Neural-network predictions for real and hypothetical materials (not simulated directly).

Within ML-r²SCAN+rVV10, TaB(010) on top of Y₃Al₅O₁₂(100) (remark: this method failed a lab check) is found to have a work of separation of 2.15 J/m². Within ML-r²SCAN+rVV10, Pt₂Te₃(0001) on top of Ta₂Si(101) (remark: this method failed a lab check) is found to have a work of separation of 1.74 J/m². HgI₂(001) on top of ZnIn₂Se₄(100) was studied in ML-r²SCAN+rVV10 (remark: this method failed a lab check), where its work of separation equals 0.15 J/m². tetragonal MoO₂(001) on top of YNbO₄(010) was studied in ML-r²SCAN+rVV10 (remark: this method failed a lab check), where its work of separation equals 2.11 J/m². Within ML-r²SCAN+rVV10, NdPt₂(111) on top of AgAlO₂(112̄0) (remark: this method failed a lab check) is found to have a work of separation of 2.83 J/m². Within ML-r²SCAN+rVV10, Fm-3m NaF(100) on Pa-3 ZnSe2(100) (remark: this method failed a lab check) is found to have a work of separation of 0.24 J/m². SiC(110) (F4̄3m) on top of Li(110) was studied in ML-r²SCAN+rVV10 (remark: this method failed a lab check), where its work of separation equals 2.45 J/m². Within ML-r²SCAN+rVV10, Pnnm FeP2(010) on Pnma Nb2C(100) (remark: this method failed a lab check) is found to have a work of separation of 3.49 J/m². I4/mmm MoSi2(110) on R-3 Pd20Te7(01-12) was studied in ML-r²SCAN+rVV10 (remark: this method failed a lab check), where its work of separation equals 2.84 J/m². Within ML-r²SCAN+rVV10, BiGaO₃(100) on top of Cu₂MgSiSe₄(010) (remark: this method failed a lab check) is found to have a work of separation of 0.66 J/m². Immm Na2PtO2(001) on F-43m TiNiSn(110) was studied in ML-r²SCAN+rVV10 (remark: this method failed a lab check), where its work of separation equals 1.14 J/m². Within ML-r²SCAN+rVV10, Rh₂P(100) on top of MgTiO₃(011̄2) (remark: this method failed a lab check) is found to have a work of separation of 1.79 J/m². Within ML-r²SCAN+rVV10, Pm-3m NdB6(111) on P42/mnm MnF2(100) (remark: this method failed a lab check) is found to have a work of separation of 0.78 J/m². Within ML-r²SCAN+rVV10, HfTe₂(0001) on top of AgScO₂(0001) (remark: this method failed a lab check) is found to have a work of separation of 0.97 J/m². WC(101̄0) on top of TaB₂(101̄1) was studied in ML-r²SCAN+rVV10 (remark: this method failed a lab check), where its work of separation equals 3.77 J/m². tetragonal YSi₂(001) on top of AlB2-type YSi₂(101̄1) was studied in ML-r²SCAN+rVV10 (remark: this method failed a lab check), where its work of separation equals 1.69 J/m². LaOBr(001) on top of NbP(001), fit 3 was studied in ML-r²SCAN+rVV10 (remark: this method failed a lab check), where its work of separation equals 1.14 J/m². Within ML-r²SCAN+rVV10, CaMg₂Sb₂(0001) on top of LaCd(110) (remark: this method failed a lab check) is found to have a work of separation of 1.28 J/m². HfB₂(0001) on top of Mg₄Nb₂O₉(0001) was studied in ML-r²SCAN+rVV10 (remark: this method failed a lab check), where its work of separation equals 2.02 J/m². Na(100) on top of CoGe(110), fit 2 was studied in ML-r²SCAN+rVV10 (remark: this method failed a lab check), where its work of separation equals 1.44 J/m². Within ML-r²SCAN+rVV10, CaMg₂As₂(101̄1) on top of Nb₃Al₂C(100) (remark: this method failed a lab check) is found to have a work of separation of 1.84 J/m². Within ML-r²SCAN+rVV10, AlP(110) on top of BaSiO₃(001) (remark: this method failed a lab check) is found to have a work of separation of 0.96 J/m². Within ML-r²SCAN+rVV10, CoSi(110) on top of NdPt₂(111), fit 3 (remark: this method failed a lab check) is found to have a work of separation of 3.28 J/m². Within ML-r²SCAN+rVV10, ZnSe(100) on top of Fe₃Si(100) (remark: this method failed a lab check) is found to have a work of separation of 2.34 J/m².